Estimated by a model fitted to DFT

| Crystal | Symmetry | System | Method | Remark | Trap depth E_c − E_t (+/0) [eV] |
|---|---|---|---|---|---|
| diamond cubic Si | Fd3̄m, cubic | Sb_Si-Mnᵢ complex | ML-hybrid DFT (HSE06) | shallow levels aren't counted | 0.13 |